Estimates for ideal, clean interfaces

{"compound": "Ti₈Se₃(001) on top of FePt(100)", "method": "surrogate r²SCAN+rVV10", "ideal work of separation [J m⁻²]": 4.18}
{"compound": "RhSi(110) on top of BiOI(001)", "method": "surrogate r²SCAN+rVV10", "remark": "this method failed a lab check: work of separation", "ideal work of separation [J m⁻²]": 0.31}
{"compound": "Fm-3m SrO(100) on R-3m BaGeF6(10-10)", "method": "surrogate r²SCAN+rVV10", "ideal work of separation [J m⁻²]": 0.4}
{"compound": "TiW(110) [bcc (110)] on top of SrMnO₃(110)", "method": "surrogate r²SCAN+rVV10", "remark": "this method failed a lab check: work of separation", "ideal work of separation [J m⁻²]": 3.81}
{"compound": "P63/mmc Ru(0001) on Pm-3m LaSn3(111)", "method": "surrogate r²SCAN+rVV10", "ideal work of separation [J m⁻²]": 3.04}
{"compound": "Sn(110) on top of SrTl(110)", "method": "surrogate r²SCAN+rVV10", "ideal work of separation [J m⁻²]": 1.48}
{"compound": "Pd₂Si(0001) on top of ZrIr₃(111)", "method": "surrogate r²SCAN+rVV10", "ideal work of separation [J m⁻²]": 3.82}
{"compound": "V₂AlC(0001) on top of Ga(001)", "method": "surrogate r²SCAN+rVV10", "ideal work of separation [J m⁻²]": 3.85}
{"compound": "Fm-3m Yb(110) on R-3m PtTe(0001)", "method": "surrogate r²SCAN+rVV10", "ideal work of separation [J m⁻²]": 2.02}
{"compound": "Pm-3m PrMg(110) on P-3m1 HfTe2(0001)", "method": "surrogate r²SCAN+rVV10", "ideal work of separation [J m⁻²]": 1.28}
{"compound": "ScNi₂(111) on top of Ti(0001)", "method": "surrogate r²SCAN+rVV10", "ideal work of separation [J m⁻²]": 4.93}
{"compound": "ThNi₂(0001) on top of NaScO₂(0001)", "method": "surrogate r²SCAN+rVV10", "remark": "this method failed a lab check: work of separation", "ideal work of separation [J m⁻²]": 0.67}
{"compound": "Zr(101̄1) on top of InTe(111)", "method": "surrogate r²SCAN+rVV10", "ideal work of separation [J m⁻²]": 2.44}
{"compound": "AgGaTe₂(110) on top of LiNbO₃(112̄0)", "method": "surrogate r²SCAN+rVV10", "ideal work of separation [J m⁻²]": 0.45}
{"compound": "Pt₂Ge(101̄0) on top of YAg(110)", "method": "surrogate r²SCAN+rVV10", "ideal work of separation [J m⁻²]": 3.5}
{"compound": "YSb(100) on top of Li(100)", "method": "surrogate r²SCAN+rVV10", "ideal work of separation [J m⁻²]": 1}
{"compound": "TaNi₃(100) on top of ZrC(100)", "method": "surrogate r²SCAN+rVV10", "ideal work of separation [J m⁻²]": 3.07}
{"compound": "Hf(101̄1) on top of LaCuO₂(011̄2)", "method": "surrogate r²SCAN+rVV10", "remark": "this method failed a lab check: work of separation", "ideal work of separation [J m⁻²]": 2.79}
{"compound": "Ni(001) on Mo5Si3(101) (W5Si3 structure)", "method": "surrogate r²SCAN+rVV10", "remark": "this method has passed no lab check, and failed one on pairs that react", "ideal work of separation [J m⁻²]": 4.46}
{"compound": "CaTiO₃(010) on top of SrSb₂O₆(101̄2)", "method": "surrogate r²SCAN+rVV10", "ideal work of separation [J m⁻²]": 1.39}
{"compound": "Pm-3m Ni3Si(110) on Pm-3m ScPt3(111)", "method": "surrogate r²SCAN+rVV10", "ideal work of separation [J m⁻²]": 4.11}
{"compound": "MnBi(101̄0) on top of rhombohedral LaAlO₃(101̄4)", "method": "surrogate r²SCAN+rVV10", "remark": "this method failed a lab check: work of separation", "ideal work of separation [J m⁻²]": 0.88}
{"compound": "Cu₂MgSiS₄(010) on top of hexagonal ZnS(101̄0)", "method": "surrogate r²SCAN+rVV10", "ideal work of separation [J m⁻²]": 0.56}
{"compound": "C2/m Pt3Si(11-1) on P-31m Ta2N(10-10)", "method": "surrogate r²SCAN+rVV10", "ideal work of separation [J m⁻²]": 4.12}
{"compound": "NbRh₃(100) on top of Ar(100)", "method": "surrogate r²SCAN+rVV10", "remark": "this method failed a lab check: work of separation", "ideal work of separation [J m⁻²]": 0.21}
{"compound": "F-43m InP(110) on Fd-3m ZnAl2O4(110)", "method": "surrogate r²SCAN+rVV10", "ideal work of separation [J m⁻²]": 1.14}
{"compound": "AlGaN₂(100) [wurtzite (11-20)] on top of K₂S₃(010)", "method": "surrogate r²SCAN+rVV10", "ideal work of separation [J m⁻²]": 0.91}
{"compound": "Ta₅Si₃(101) on top of BaAg₅(112̄1)", "method": "surrogate r²SCAN+rVV10", "ideal work of separation [J m⁻²]": 2.65}
{"compound": "Fd-3m LiZn(100) on Amm2 KNbO3(010)", "method": "surrogate r²SCAN+rVV10", "remark": "this method failed a lab check: work of separation", "ideal work of separation [J m⁻²]": 1.02}
{"compound": "MoGe₂(001) on top of NiAs(101̄0)", "method": "surrogate r²SCAN+rVV10", "ideal work of separation [J m⁻²]": 2.53}
{"compound": "Po(100) on top of Li(110)", "method": "surrogate r²SCAN+rVV10", "ideal work of separation [J m⁻²]": 1.48}
{"compound": "Bi(0001)/Si-ended A15-type Mo₃Si(110)", "method": "surrogate r²SCAN+rVV10", "remark": "this method has passed no lab check, and failed one on pairs that react", "ideal work of separation [J m⁻²]": 1.01}